Approximate values: calculated results with some random noise added.

Entry for Au with Pb in solid solution (650 K): approximate r2SCAN E_seg at the most stable site = about -0.18 eV.
In the case of N in Cu at 500 K, the E_seg at the most stable site from approximate r2SCAN is about -0.58 eV.
Turning to Ni with Re in solid solution (450 K), the approximate r2SCAN E_seg at the most stable site amounts to about -0.2 eV.
Approximate r2SCAN predicts the E_seg at the most stable site for Ti with Tc in solid solution (850 K) to be about -0.96 eV.
Entry for Au with Ta in solid solution (700 K): approximate r2SCAN E_seg at the most stable site = -0.3 eV.
According to approximate r2SCAN, the E_seg at the most stable site for Au with H in solid solution (500 K) equals -0.18 eV.
Within approximate r2SCAN, the E_seg at the most stable site for Nb in Ti at 600 K comes to about -0.44 eV.
The entry for Re in Ta at 700 K records the approximate r2SCAN E_seg at the most stable site as -0.16 eV.
With the approximate r2SCAN functional, the E_seg at the most stable site for Al with Au in solid solution (750 K) works out to about -0.39 eV.
Next is Ni with Sn in solid solution (400 K), where approximate r2SCAN puts the E_seg at the most stable site at about -0.9 eV.
Note on Ag with Ga in solid solution (900 K): E_seg at the most stable site with approximate r2SCAN is about -0.2 eV.
Here the E_seg at the most stable site for Cu with Bi in solid solution (600 K) is given by approximate r2SCAN as -1.6 eV.
